| crystal | space group | system | functional | upper cut-off frequency enclosing 50% of the integrated spectral thermal conductivity κ(ω) [cm-1] |
|---|---|---|---|---|
| Na2PtO2 | Cmc21 | at 300 K | ML-DFT (r2SCAN) | 77.9 |